Task: estimate the ML-r²SCAN result for a TiSi/AlN(0001̄) Schottky junction.
Answer: interface energy 2.26 J/m²